Q: What does ML-r2SCAN+rVV10 with HSE06 band edges give for 1L-MoSSe (Se side down) contacted by cadmium(0001) (remark: this method failed a lab check)?
A: The n-type Schottky barrier is 0.5 eV.

Task: estimate the ML-r2SCAN+D3 result for amorphous germanium-arsenic-antimony-tellurium-sulfur (12 at.% Ge, 13 at.% As, 23 at.% Sb, 9 at.% Te and 43 at.% S) (remark: a learned potential made the glass).
Answer: energy of formation -0.1 eV/atom

Task: estimate the ML-r²SCAN result for Ag1 Ca1 H6 Rh1 (F4̄3m).
Answer: predicted E_gap 2.4 eV

Task: estimate the ML-r2SCAN+rVV10 with HSE06 band edges result for scheelite-type calcium molybdate (001) covered by sodium(110).
Answer: n-type Schottky barrier 0.2 eV

Task: estimate the ML-r²SCAN result for amorphous yttrium-silicon (57 at.% Y and 43 at.% Si) (remark: a learned potential made the glass; the modulus is about 15% above a fully relaxed glass's).
Answer: tensile modulus 78 GPa

Q: What does ML-r²SCAN give for the Ag2 Hf1 O5 Si1 (001) surface (Fmmm)?
A: The ionization energy is 5.6 eV.

Q: What does ML-r²SCAN give for the Ga5 Pd3 (011̄8) surface (R3̄m)?
A: The surface energy is 0.9 J/m2.

Q: What does ML-r2SCAN+rVV10 give for amorphous Al47B33Si13Mg7 oxynitride with 6% N (remark: a learned potential made the glass)?
A: The volumetric mass density is 2.6 g/cm3.

Q: What does ML-r²SCAN give for the Co1 H6 Rb1 Zn1 (0001) surface (P312) (from the bulk band edges)?
A: The ionization energy is 2.6 eV.

Q: What does ML-r2SCAN+rVV10 with HSE06 band edges give for the NiMnSb(100)/manganese(II) oxide (100) interface (remark: this method failed a lab check)?
A: The n-type Schottky barrier is 1.2 eV.

Q: What does ML-r2SCAN+rVV10 give for Br6 Cs2 K1 Y1 (R3)?
A: The formation energy is -2.1 eV/atom.

Q: What does ML-r²SCAN give for Nb1 Y3 Zn4 (Pmmm)?
A: The formation energy is -0.3 eV/atom.